Estimates, from a fitted model

Columns: ML-estimated formation enthalpy [eV/atom]; ML-estimated elastic modulus E [GPa]; ML-estimated thermal conductivity [W/(m K)]
N5Si3 is -0.94, 541, 90
O6 Pr1 is -1.20, 39, 1.5
Ge1 Rh6 Se10 is -0.48, 110, 2.3
Ge1 N2 Sr1 is -0.79, 130, 6.8
Pb1 Y1 is -0.68, 80, 23
Mo3N4 (Pm-3m) is -0.43, 390, 24
Br4 Pd1 Sr1 is -1.41, 23, 0.9
N1 Ni1 is 0.13, 240, 42
Cu1 Ge2 Zn1 (Cmcm) is -0.01, 100, 38
Ru<sub>0.1</sub>Pt<sub>0.9</sub> (P6<sub>3</sub>/mmc) is 0.03, 190, 37
H1 Sc1 is -0.61, 130, 34
Cs5 Cu8 S12 Te6 is -0.53, 38, 0.72
Li16.42Si3.76In0.24 (Cmcm) is -0.24, 49, 3.8
As1 Li1 Se3 is -0.46, 29, 1.4
Ga1 Ir2 Ti1 is -0.77, 270, 19
HoS2 is -1.95, 120, 2.6
Cl3 W1 is -0.96, 29, 3.2
Al1 Ba1 Ca2 F1 O4 (I4/mcm) is -3.50, 150, 2.5
Ba1 Mn3 O9 Ti2 is -2.79, 190, 2.2
Sb3Ag is 0.02, 52, 11
Sr1 Te2 is -1.29, 51, 1.4
Hf2 Pt7 is -1.02, 290, 22
ZrC<sub>0.8836</sub>N<sub>0.0564</sub> is -1.10, 400, 28
Cl4 Sn1 is -1.07, 12, 1.3
Ag1 Cs3 Te2 is -1.00, 15, 0.60
Cr1 S3 (Ama2) is -0.62, 80, 5.0
Li<sub>0.4</sub>W<sub>0.99</sub>Te<sub>0.01</sub>O<sub>3</sub> is -2.21, 120, 3.4
S4 Si1 Zr1 is -1.31, 62, 2.8
Ni2AsHO5 (Pnnm) is -1.37, 120, 4.7
La1 Si11 is -0.12, 140, 21
Ho1 I1 O1 is -3.01, 61, 3.1
Nd2Ge2O7 is -2.90, 150, 2.2